Values estimated by a neural network for possibly hypothetical materials (not first-principles results).

Within ML-HSE06 + spin-orbit coupling, In0.4375Al0.25Ga0.3125As0.625P0.375/AlSb, strained to GaP0.0625Sb0.9375 (001) (remark: this method failed a lab check) is found to have a valence band offset ΔE_v (positive if lower in AlSb) of -0.3 eV.